crystal & symmetry & method & remark & result \\
\hline
Pca21 HfO2(210) on F-43m GaP(110) & - & ML-r2SCAN+rVV10 & this method failed a lab check & work of separation 1.13 J/m² \\
Sr2GaTaO6 & I4/m & ML-r2SCAN+U & - & electron effective mass 1.68 m_e \\